A fitted model's guesses for possibly hypothetical materials:

compound & space group & case & theory & result \\
\hline
rhombohedral Ca$_{4}$Hf$_{3}$TiO$_{12}$ & No. 148 & - & ML-r2SCAN+U & hole mass 4.7 m_e \\
triclinic Bi$_{15}$ScZr$_{8}$O$_{40}$ & No. 1 & - & ML-DFT-r2SCAN & hole mass 3.08 m_e \\
HgScCl3 & R-3 & - & ML-r2SCAN+rVV10 & hole mass 0.78 m_e \\
orthorhombic MnAl$_{2}$RuO$_{8}$ & No. 65 & - & ML-r2SCAN+U & hole mass 2.01 m_e \\
triclinic ThTiMn$_{3}$Ga$_{2}$O$_{10}$ & No. 1 & - & ML-r2SCAN+U & hole mass 7.5 m_e \\
weberite-type Sm$_{3}$TaO$_{7}$ & No. 63 & - & ML-DFT-r2SCAN & hole mass 1.81 m_e \\
Rb3SiPo3 & C2/m & - & ML-r2SCAN+rVV10 & hole mass 1.04 m_e \\
monoclinic SbMo$_{2}$O$_{8}$ & No. 8 & - & ML-DFT-r2SCAN & hole mass 5.0 m_e \\
orthorhombic NpSeBr & No. 59 & - & ML-r2SCAN+rVV10 & hole mass 2.99 m_e \\
monoclinic Mg$_{3}$NiPt$_{4}$O$_{12}$ & No. 4 & - & ML-r2SCAN+U & hole mass 3.8 m_e \\
YAuSe2 & P-421m & - & ML-r2SCAN+rVV10 & hole mass 0.57 m_e \\
KLiSe & P4/nmm & carriers: holes & ML-HSE06 with spin-orbit coupling where it matters, averaged at 300 K & mean hole mass in HSE06 1.23 mₑ \\
trigonal VAs$_{2}$Te$_{2}$ & No. 156 & - & ML-HSE06 with spin-orbit coupling where it matters, averaged at 300 K, over all directions & mean hole mass in HSE06 1.12 mₑ \\
cubic Ba$_{2}$TaCl$_{6}$ & No. 225 & - & ML-DFT-r2SCAN & hole mass 4.1 m_e \\
orthorhombic YAgHfS$_{4}$ & No. 74 & - & ML-DFT-r2SCAN & hole mass 0.69 m_e \\
tetragonal Ca$_{3}$MgSe$_{4}$ & No. 123 & - & ML-DFT-r2SCAN & hole mass 0.82 m_e \\
orthorhombic C$_{5}$H$_{9}$Cl$_{2}$O$_{8}$Pb & No. 20 & - & ML-r2SCAN+rVV10 & hole mass 3.9 m_e \\
orthorhombic NaAg$_{2}$CeBr$_{6}$ & No. 19 & - & ML-r2SCAN+U+rVV10 & hole mass 13.6 m_e \\
Sr3InAsP3S14 & P-1 & carriers: holes & ML-HSE06 with spin-orbit coupling where it matters, averaged at 300 K, over all directions & mean hole mass in HSE06 5.0 mₑ \\
tetragonal Ca$_{3}$EuCl$_{4}$F$_{4}$ & No. 99 & - & ML-DFT-r2SCAN & hole mass 48 m_e \\
trigonal Bi$_{2}$TeSeCl$_{2}$ & No. 156 & - & ML-r2SCAN+rVV10 & hole mass 1.27 m_e \\
hexagonal ScInO$_{3}$ & No. 194 & - & ML-r2SCAN+U & hole mass 2.04 m_e \\
orthorhombic Mg$_{2}$TaO$_{4}$ & No. 51 & - & ML-DFT-r2SCAN & hole mass 2.64 m_e \\
ZrV(PO4)2 & P-62c & - & ML-r2SCAN+U & hole mass 26.0 m_e \\
monoclinic Cs$_{2}$AuBi & No. 11 & - & ML-DFT-r2SCAN & hole mass 1.84 m_e \\
BaMnI4 & C2/m & - & ML-r2SCAN+rVV10 & hole mass 1.49 m_e \\
rhombohedral NiAl$_{2}$Se$_{4}$ & No. 166 & - & ML-r2SCAN+rVV10 & hole mass 2.04 m_e \\
monoclinic Sb$_{2}$O$_{5}$ & No. 5 & - & ML-DFT-r2SCAN & hole mass 4.5 m_e \\
tetragonal Zn$_{4}$CoS$_{5}$ & No. 82 & - & ML-DFT-r2SCAN & hole mass 1.76 m_e \\
monoclinic BaCaAlF$_{7}$ & No. 13 & - & ML-r2SCAN+rVV10 & hole mass 16.6 m_e \\
NaBe3ZnF9 & I23 & - & ML-DFT-r2SCAN & hole mass 15.5 m_e \\
CsSrAsO4 & Cmcm & - & ML-DFT-r2SCAN & hole mass 4.4 m_e \\